Estimates, from a fitted model

# ML-estimated band gap [eV]; ML-estimated volume per atom [Å³]; ML-estimated bulk modulus [GPa]; ML-estimated highest phonon frequency [cm^-1]; ML-estimated thermal conductivity [W/(m K)]
K0.05Rb0.95Bi3O5 2.7 19.02 32.1 650 1.08
RbLiSnSe3 2.0 30.0 18.8 360 0.82
K0.3Rb0.7NbPdSe3 1.1 25.8 29.5 310 0.75
Ag0.78Sb0.6Ga0.4Se2 1.5 25.7 32.7 250 0.354
FeO0.98F0.02 1.9 10.13 159 390 6.4
HoScS3 2.1 21.0 82 360 1.57
Ba0.08Sn0.92PSe3 1.8 25.9 26.1 450 0.87
KCr0.03B2.97O5 4.5 12.17 38.7 1600 3.87
Ca2MgAs2 1.7 25.3 46.6 290 2.17
K0.8In0.37Ge0.63Se2 2.2 29.1 20.2 310 0.70
LiZnAs0.06P0.94S4 3.2 21.2 32.8 560 2.27
Cs4CdSb2Cl12 3.1 32.3 17.4 300 0.369
InPb4SBr9 2.8 30.3 20.2 240 0.307
LaMgPO 2.1 19.16 82 450 4.05
CeIn2.8Ga0.2S6 1.4 22.9 59 360 0.98
SrY2Te4 [Pnma] 1.6 33.7 42.4 180 1.27